A fitted model's guesses for possibly hypothetical materials (not simulated directly):

| formula | symmetry | system | method | remark | ionization energy [eV] |
|---|---|---|---|---|---|
| CsRb3S2Cl8 | R-3m | (0001) surface, from the bulk band edges | ML-hybrid DFT (HSE06) | - | 5.98 |
| CuHSe₄ | P2₁/m | (103̄) face, from the bulk band edges | ML-DFT (r2SCAN) | - | 5.02 |
| BaPtO₃ | Cmcm | (100) face, from the bulk band edges | ML-DFT (r2SCAN) | - | 3.74 |
| double perovskite Ca₂ScSbO₆ | - | (101̄) face, from the bulk band edges | ML-DFT (r2SCAN) | - | 6.73 |
| Li₂TiMnO₅ | P4/nmm | (100) face, from the bulk band edges | ML-DFT (r2SCAN) | - | 6.03 |
| Sr6CrAs4S13 | Pmn21 | (100) surface, from the bulk band edges | ML-DFT (r2SCAN) | - | 4.21 |
| ordered K₀.₄Na₀.₆HfAsO₅ | Pnma | (010) face, from the bulk band edges | ML-hybrid DFT (HSE06) | - | 7.49 |
| 6H-perovskite Ba₃MgSb₂O₉ | - | (0001) face, from the bulk band edges | ML-hybrid DFT (HSE06) | - | 5.45 |
| PtSe2 | R-3m | (10-14) surface, from the bulk band edges | ML-r2SCAN+rVV10 | - | 5.57 |
| Tm(OH)₂I | P2₁/m | (001) face, from the bulk band edges | ML-r2SCAN+rVV10 | 4f levels left out | 6.15 |
| TmTaO₄ | P2/c | (110) face, from the bulk band edges | ML-hybrid DFT (HSE06) | 4f levels left out | 7.70 |
| CaMn2F6 | I4/mmm | (112) surface, from the bulk band edges | ML-hybrid DFT (HSE06) | - | 7.26 |
| InAlO₃ | Cmc2₁ | (010) face, from the bulk band edges | ML-hybrid DFT (HSE06) | - | 8.83 |
| HfH2S | P-3m1 | (10-12) surface, from the bulk band edges | ML-r2SCAN+rVV10 | - | 5.23 |
| Ti₂SnO₅ | Pbca | (001) face, from the bulk band edges | ML-r2SCAN+rVV10 | - | 5.16 |
| Cr2SiO4 | Fd-3m | (331) surface, from the bulk band edges | ML-r2SCAN+U | - | 4.90 |
| MgBeO₂ | Pmn2₁ | (110) face, from the bulk band edges | ML-DFT (r2SCAN) | - | 5.96 |
| freieslebenite AgPbSbS₃ | - | (010) face, from the bulk band edges | ML-r2SCAN+rVV10 | - | 5.34 |
| P₂S₅ | C2/c | (100) face, from the bulk band edges | ML-DFT (r2SCAN) | - | 6.23 |
| Ca₃(BiO₃)₂ | P1̄ | (1̄11) face, from the bulk band edges | ML-DFT (r2SCAN) | - | 4.75 |
| In₂MoO₆ | P4₂/mnm | (101) face, from the bulk band edges | ML-r2SCAN+U | - | 7.37 |
| Fr₈SnTe₇S | C2/m | (131) face, from the bulk band edges | ML-hybrid DFT (HSE06) | - | 3.88 |
| AuSbSe₄ | P1̄ | (101) face, from the bulk band edges | ML-hybrid DFT (HSE06) | - | 5.55 |
| Ba₃Cu₂GePdO₉ | C2/m | (001) face, from the bulk band edges | ML-hybrid DFT (HSE06) | - | 5.61 |
| LuBiSe₃ | R3m | (112̄6) face, from the bulk band edges | ML-r2SCAN+rVV10 | - | 5.40 |
| Sr₃Ga₂O₆ | I4/mmm | (001) face, from the bulk band edges | ML-hybrid DFT (HSE06) | - | 5.03 |
| ordered Hg₀.₄Mg₀.₄Zn₀.₂Te | I4̄m2 | (100) face, from the bulk band edges | ML-r2SCAN+rVV10 | - | 5.37 |
| RbH | Fm3̄m | (111) face, from the bulk band edges | ML-hybrid DFT (HSE06) | - | 3.61 |
| CdGa₂O₄ | Imma | (110) face, from the bulk band edges | ML-r2SCAN+U | - | 6.01 |
| Ag₂MgSiSe₂S₂ | Fmm2 | (011) face, from the bulk band edges | ML-hybrid DFT (HSE06) | - | 6.08 |
| Ba₂ZnSeO₆ | R3̄m | (101̄1) face, from the bulk band edges | ML-DFT (r2SCAN) | - | 4.91 |
| YP | F4̄3m | (100) face, from the bulk band edges | ML-DFT (r2SCAN) | - | 4.94 |